Surrogate-model predictions

crystal  method  remark  W<sub>sep</sub> [J/m²]
SrGa<sub>2</sub>Te<sub>4</sub>(110) on Ca<sub>3</sub>AsN(110)  surrogate r2SCAN+rVV10  -  1.22
CuAu<sub>3</sub>(100) on fcc cobalt(110)  surrogate r2SCAN+rVV10  -  3.57
YPt<sub>2</sub>(111) on cubic hafnium oxide (111)  surrogate r2SCAN+rVV10  this method failed a lab check: work of separation  1.58
ScNi<sub>2</sub>(111) on germanium(100)  surrogate r2SCAN+rVV10  this method failed a lab check: work of separation  2.72
LuMg(110) on VTc(110)  surrogate r2SCAN+rVV10  -  3.58
P4/mmm CoPt(101) on P-3m1 CaMg2N2(0001)  surrogate r2SCAN+rVV10  this method failed a lab check: work of separation  1.59
titanium(0001) on iron trigallide (111)  surrogate r2SCAN+rVV10  this method failed a lab check: work of separation  3.77
Ni<sub>2</sub>In<sub>3</sub>(0001) on TmIn<sub>3</sub>(111)  surrogate r2SCAN+rVV10  -  1.61
β-W(110) on barium magnesium niobate (11-20)  surrogate r2SCAN+rVV10  this method failed a lab check: work of separation  1.91
Fm-3m Cu(111) on C2/m CoGe(110)  surrogate r2SCAN+rVV10  -  3.1
pentamolybdenum trisilicide (101) on dinickel silicide (001)  surrogate r2SCAN+rVV10  -  4.29
P21/m HfS3(001) on Ibam Ba2ZnSb2(110)  surrogate r2SCAN+rVV10  -  0.42
Ir(111) on La2SiO5(−101) (X1 oxyorthosilicate structure)  surrogate r2SCAN+rVV10  this method failed a lab check: a work of adhesion's change between two substrates  1.27
niobium gallium carbide (0001) on cubic zinc sulfide (100)  surrogate r2SCAN+rVV10  this method failed a lab check: work of separation  2.82
hafnium dihydride (101) on YCuO<sub>2</sub>(10-10)  surrogate r2SCAN+rVV10  this method failed a lab check: work of separation  1.3
P63/mmc C(0001) on I41/amd HfSiO4(101)  surrogate r2SCAN+rVV10  this method failed a lab check: work of separation  0.39
Ni<sub>3</sub>Sn<sub>4</sub>(100) on silver gallium sulfide (101)  surrogate r2SCAN+rVV10  this method failed a lab check: work of separation  1.71
strontium oxide (100) on germanium monosulfide (100)  surrogate r2SCAN+rVV10  -  0.62
strontium tungstate (001) on bismuth dioxide (100)  surrogate r2SCAN+rVV10  -  0.3
P63/mmc Hf(0001) on Fm-3m KF(100)  surrogate r2SCAN+rVV10  this method failed a lab check: work of separation  0.72
nickel arsenide (10-10) on zinc hexafluorostannate (01-12)  surrogate r2SCAN+rVV10  this method failed a lab check: work of separation  0.33
P6/mmm YSi2(10-10) on P63/mmc WSe2(0001)  surrogate r2SCAN+rVV10  this method failed a lab check: work of separation  0.33
Ca<sub>5</sub>P<sub>3</sub>O<sub>12</sub>F(11-20) on bismuth oxyselenide (112)  surrogate r2SCAN+rVV10  -  0.81
yttrium dihydride (111) on magnesium stannide (111)  surrogate r2SCAN+rVV10  this method failed a lab check: work of separation  0.89